# Output of a DFT surrogate for possibly hypothetical materials

| crystal | symmetry | functional | largest electromechanical coupling k_t² [%] |
|---|---|---|---|
| CaSb2Te4 | R3m | ML-r2SCAN+rVV10 and r2SCAN | 6.02 |
| Cu₂SiS₃ | No. 36 | ML-r2SCAN | 0.19 |
| RbYSiS₄ | No. 4 | ML-r2SCAN | 0.96 |
| NaCuZnSiS4 | I-4 | ML-r2SCAN+rVV10 and r2SCAN | 1.56 |